Estimates for ideal, clean interfaces

formula	method	remark	result
Te(101̄0) with a Be(0001) overlayer	ML-r2SCAN+rVV10	this method failed a lab check: work of separation	work of separation per unit area 0.65 J m⁻²
Lu₂Ti₂O₇(110) with a Nb₃Al₂C(110) overlayer	ML-r2SCAN+rVV10	this method failed a lab check: work of separation	work of separation per unit area 1.84 J m⁻²
CuZn(110)–Si-terminated Mo₃Si(110) interface	ML-r2SCAN+rVV10	this method has passed no lab check, and failed one on pairs that react	interface separation energy 2.7 J m⁻²
ErMg(100) with a NiSb(101̄0) overlayer	ML-r2SCAN+rVV10	-	work of separation per unit area 2.91 J m⁻²